Output of a DFT surrogate for possibly hypothetical materials (not calculations).

Crystal  Symmetry  Case  Functional  Remark  Result
cobalt (0001)/sodium fluoride (001)  -  -  ML-r²SCAN+rVV10 with HSE06 band edges  -  Schottky barrier height for electrons 4.14 eV
CaVGe2O6  C2/c  -  ML-r²SCAN+U and HSE06  -  electronic dielectric constant 3.62
P4/nmm SmSF(001) on Pm-3m SrTiO3(100)  -  -  ML-r²SCAN+rVV10  this method failed a lab check  work of separation (WoS) 0.83 J/m²
largely disordered strontium/amorphous alumina interface, with 2 O/nm² at the interface  -  -  ML-r²SCAN  a learned potential made the glass; this method failed a lab check  effective work function 3.12 eV
Ge₄₄S₂₄Sb₂₀Te₁₂ glass  -  -  ML-r²SCAN+rVV10  a learned potential made the glass  mass per unit volume 4.87 g/cm3
junction between β-(AlₓGa₁₋ₓ)₂O₃ (x = 0.375) and β-(InₓGa₁₋ₓ)₂O₃ (x = 0.125), strained to β-Al₀.₅Ga₁.₅O₃ (001)  -  -  an ML model of a dielectric-dependent hybrid + spin-orbit coupling  this method failed a lab check  ΔEc (β-In₀.₂₅Ga₁.₇₅O₃ relative to β-Al₀.₇₅Ga₁.₂₅O₃) -0.86 eV
AgGaGeSe4  I-4  at 300 K  ML-r²SCAN+rVV10  -  isotopically pure lattice thermal conductivity 2.26 W/(m·K)
trigonal MoWS₄  P3₂21, trigonal  neutral S vacancy, S-rich chemical potentials  ML-HSE06+D3  -  defect formation energy 3.13 eV
orthorhombic ScMgCO₄  Imma, orthorhombic  -  ML-r²SCAN+U and HSE06  -  electronic dielectric constant 3.14
triclinic C₁₈H₂₄K₂O₈S₂  P1̄, triclinic  Dy incorporated on the K sublattice  ML-r²SCAN with HSE06 band edges  further charges may be stable; 4f levels left out  ε(-1/0) − Ev 4.56 eV
orthorhombic CdRa₂As₂(0 0 1) slab  Cmc2₁, orthorhombic  -  ML-r²SCAN+rVV10  -  γ_surf 0.65 J/m²
junction between BaTiₓGe₁₋ₓO₃ (x = 0.5) and potassium tantalate, strained to SrSnO₃ (001)  -  -  an ML model of a dielectric-dependent hybrid + spin-orbit coupling  this method failed a lab check  ΔEv (BaTi₀.₅Ge₀.₅O₃ relative to KTaO₃) 0.21 eV
orthorhombic calcium titanate (CaTiO₃)  Pnma, orthorhombic  Cu incorporated on the Ti sublattice  an ML model of the study of a defect (r²SCAN, against HSE06's band edges)  further charges may be stable  mid-gap defect formation energy in the most favourable chemical-potential limit 0.92 eV
monoclinic Na₈Sb₂S  C2/m, monoclinic  -  ML-r²SCAN+rVV10  -  mh 0.75 m_e
monoclinic Tl₂Hf₄Si₃O₁₅  P2₁/m, monoclinic  -  ML-r²SCAN  -  static relative permittivity 17.5
hafnium ditelluride contact to monolayer bismuth oxybromide  -  -  ML-r²SCAN+rVV10 with HSE06 band edges  this method failed a lab check  Schottky barrier height for electrons 0.00 eV
rhombohedral Pd₂MnN₈  R3m, rhombohedral  -  ML-r²SCAN  -  electron-phonon resistivity at 300 K 63 uOhm cm
monoclinic GaLiGe₄Te₄SeS  Cm, monoclinic  -  ML-r²SCAN  -  rigidity modulus 16.7 GPa
Nb₃Sb contact on gallium nitride (101̄0)  -  -  ML-r²SCAN  -  energy per unit interface area 1.29 J/m²
CsAcNb2O7  P4/mmm  -  ML-r²SCANh  -  predicted electronic band gap 2.99 eV
aluminum (001)/ruthenium diboride (110)  -  -  ML-r²SCAN+rVV10  this method failed a lab check  interfacial cleavage energy 3.00 J/m²
Ag(O) alloy at 600 K  -  -  ML-r²SCAN  -  grain boundary segregation free energy -0.36 eV
indium phosphide (110) (F4̄3m) grown on Sr₂Sn (001) (Pnma)  -  -  ML-r²SCAN+rVV10  this method failed a lab check  work of separation (WoS) 1.12 J/m²
a-SiO₂/a-HfO₂ interface with Dy–Te oxide interlayer (cation ratio 50:50)  -  -  ML-r²SCAN  a learned potential made the glass; this method failed a lab check; the HfO2 is largely crystalline  threshold-voltage change (ΔVTH) -0.483 V
tetragonal WCrGaO₆  P4₂nm, tetragonal  -  ML-r²SCAN+U  without LO-TO splitting  top zone-centre optical mode 871 cm⁻¹
rhodium (001)/Sr-terminated strontium hafnate (010)  -  -  ML-r²SCAN+rVV10 with HSE06 band edges  -  Schottky barrier height for electrons 2.66 eV
Ca3CrN4  Pnma  -  ML-r²SCAN  -  rigidity modulus 43.0 GPa
BaHg4F12  Im-3m  -  ML-r²SCAN  -  predicted electronic band gap 0.00 eV
orthorhombic CuCeKTe₃(1 0 0) slab  Cmcm, orthorhombic  -  ML-r²SCAN+rVV10  -  γ_surf 0.42 J/m²
trigonal MoWNi₂O₆  P3m1, trigonal  -  ML-r²SCAN+U  -  CBM effective mass 3.2 m_e
copper (111) (Fm3̄m) grown on barium stannate (110) (Pm3̄m)  -  -  ML-r²SCAN+rVV10  this method failed a lab check  work of separation (WoS) 1.47 J/m²
amorphous Ta37Zr34Hf29 oxide  -  -  ML-r²SCAN+rVV10  a learned potential made the glass  formation energy -3.43 eV/atom